Estimated by a model fitted to DFT

{"compound": "anatase TiO₂", "system": "interstitial Au diffusion, q=-1", "method": "ML-HSE06", "migration barrier [eV]": 0.96}
{"compound": "bixbyite In₂O₃", "system": "interstitial H diffusion, q=+1", "method": "surrogate r2SCAN", "migration barrier [eV]": 0.96}
{"compound": "ZnSe", "space_group": "F-43m", "system": "La migration by the vacancy mechanism, zinc-blende, on Zn's site, paired with a vacancy of Zn, charge -1", "method": "ML-estimated r2SCAN", "migration barrier [eV]": 1.75}
{"compound": "orthorhombic Si₂N₂O", "system": "interstitial Te diffusion, q=0", "method": "ML-estimated HSE06", "migration barrier [eV]": 0.81}